Estimated by a model fitted to DFT

theta-Al2O3, Ca occupying one Al site and a single Ga atom replacing Al on neighbouring sites / estimated HSE06 (remark: shallow levels aren't counted) / ε(+1/0) above the valence band maximum 0.42 eV
crystalline InGaZnO4, with Ga and Zn ordered in rows, B replacing an In atom next to an In interstitial / ML-estimated HSE06 (remark: shallow levels aren't counted) / energy of the +1/0 transition above the valence band top 2.8 eV
zinc-blende CdTe, vacancy-mediated Hf_Cd (V_Cd partner) with charge 0 / ML-predicted HSE06 / diffusion barrier 1.43 eV
4H-SiC, Be_Si-N_i complex / ML-predicted HSE06 (remark: shallow levels aren't counted) / +1/0 level, VBM-referenced 0.78 eV
m-HfO2, C_i interstitial paired with an extra, interstitial Na atom / ML-HSE06 / fixed-charge binding energy for C_i(+4) + Na_i(+1) → C_i–Na_i(+5) -0.6 eV
bulk 2H-MoS2, nearest-neighbor pair of a C_i interstitial and Sn on the Mo site / surrogate HSE06 / binding energy (positive if they attract) (Sn_Mo(-2) + C_i(+1) → Sn_Mo–C_i(-1)) 1.52 eV
monoclinic ZrO2, In on Zr's site next to interstitial H / surrogate HSE06 (remark: shallow levels aren't counted) / transition level below conduction band (+1/0) 4.83 eV
quartz-type GeO2, H in interstitial configuration [-1] / ML-predicted HSE06 / diffusion barrier 0.88 eV